ML-r2SCAN meta-GGA predicts that Ba3Au2Ga9 (Immm, #71) has a negative of the ratio of the real to the imaginary part of the permittivity at 633 nm of 0.16. ML-r2SCAN meta-GGA predicts that Y2Zn17 (R-3m, #166) has a first (lowest) plasmon energy of 12.6 eV. ML-r²SCAN+rVV10 gives CoAl(110) on HfN(001) (rock salt structure) (remark: this method failed a lab check) a metal–substrate work of adhesion W_a (not exceeding 2σ_metal) of 3.03 J/m2. ML-r²SCAN with HSE06 band edges gives the LaS/diamond(111) interface (remark: this method failed a lab check) a p-type SBH of 1.35 eV. ML-r²SCAN+rVV10 predicts that Re(0001)/HfO2(001) (baddeleyite structure) (remark: this method failed a lab check) has a Young–Dupré contact angle of 117 °. ML-r2SCAN meta-GGA gives BaPtSnAl2 (I4mm, #107) an absorption cross section per unit volume of a small sphere in water from 400 to 700 nm of 16.8 μm²/μm³. ML-r2SCAN meta-GGA predicts that MnMg2ZnC (P4/mmm, #123) has an interband ε_2 at 1.5 eV of 18.8. ML-r2SCAN meta-GGA predicts that Sc3Ga2Sb7 (Cmmm, #65) has a maximum plasma frequency of 5.12 eV. ML-r2SCAN meta-GGA gives Mg3In3Ni5Rh5 (Cmmm, #65) a net magnetization of 0.028 μB/atom. ML-r2SCAN meta-GGA predicts that InMg8Cu4 (I4/mmm) has a C44 of 30.4 GPa. ML-r²SCAN+U and HSE06 predicts that MgCrHf(PO4)3 (R3c) has an ionic dielectric constant of 5.0. ML-r2SCAN meta-GGA gives Rb16V2O3F18 (C2/m, #12) a MFA critical temperature T_c of 2.39 K. ML-r²SCAN+rVV10 predicts that Sc2W7 (I4/mmm) has an interband ε_2 at 1.5 eV of 29.0. ML-r²SCAN+U gives Mn2NbV3O12 (P1, #1) a site magnetic moment (max.) of 4.1 Bohr magnetons. ML-r2SCAN meta-GGA gives Al10V3Mo2As5 (I4/mmm, #139) a mass per unit volume of 5.24 g cm⁻³. ML-r²SCAN+rVV10 gives LiKNpCl6 (P-31c, #163) a spacing between the uppermost valence band and the next one of like spin of 0.000 eV. ML-r²SCAN shifted to the HSE06 gap predicts that BaAsO(IO3)5 (R-3c, #167) has a n at 589 nm of 2.05. ML-r²SCAN+rVV10 predicts that BaSrSe2S4 (Amm2, #38) has an energy separation between the two highest valence bands of 0.636 eV. ML-r2SCAN meta-GGA predicts that Zr4CaBiC2 (P-6m2, #187) has an interband ε_2 at 0.5 eV of 49. ML-r2SCAN meta-GGA predicts that ZrPdCu2 (Pmmn) has a maximum plasma frequency of 4.61 eV. ML-r2SCAN meta-GGA predicts that Cs2MoO2F4 (P2/m) (at 300 K) has a lattice thermal conductivity along the c axis of 0.65 W/(m·K). ML-r2SCAN meta-GGA gives LiZrNiGa (F-43m) a vibrational Helmholtz free energy at 50 K of 42.7 meV atom⁻¹. ML-r2SCAN meta-GGA predicts that CuGa2Se4 (P-42m, #111) has a √⟨v_F²⟩ of 3.35 ×10⁵ m/s. ML-r2SCAN meta-GGA gives Sc6RuTe2 (P-62m) a C12 of 61 GPa.